Properties predicted by machine learning for known or invented materials.

crystal, symmetry, method, predicted band gap [eV]
TiVNiB₂PbO₁₀, #19, ML-hybrid DFT (HSE06), 2.30